Estimates for ideal, clean interfaces

Task: estimate the surrogate r²SCAN+rVV10 result for cubic ScPt (110)/hexagonal LaZn5 (0001).
Answer: work of separation 2.61 J/m²

Q: What does surrogate r²SCAN+rVV10 give for face-centered cubic Au (110)/cubic ScPd3 (111)?
A: The work of separation is 2.83 J/m².

Task: estimate the surrogate r²SCAN+rVV10 result for rhombohedral Sr2NI (10-14)/cubic TiNiSn (110).
Answer: work of separation 1.35 J/m²

Task: estimate the surrogate r²SCAN+rVV10 result for hexagonal TaSi2 (0001)/rhombohedral Sb (0001).
Answer: work of separation 1.29 J/m²

Q: What does surrogate r²SCAN+rVV10 give for t-HfO2 (001)/cubic Cs2TeBr6 (100)?
A: The work of separation is 0.22 J/m².

Task: estimate the surrogate r²SCAN+rVV10 result for the Be (0001)–TaB (111) interface (remark: this method has passed no lab check, and failed one on pairs that react).
Answer: work of separation 3.66 J/m²

Task: estimate the surrogate r²SCAN+rVV10 result for rhombohedral Fe2O3 (01-12)/α-B6O (01-12).
Answer: work of separation 2.83 J/m²

Task: estimate the surrogate r²SCAN+rVV10 result for rhombohedral Ti2O3 (11-20)/body-centered cubic Nb (110).
Answer: work of separation 2.9 J/m²